Surrogate-model predictions

Calculations on cementite-type Cr3C (011) with a hexagonal NiSb (10-10) overlayer with ML-estimated r2SCAN+rVV10 yield a work of separation of 3.03 J m-2.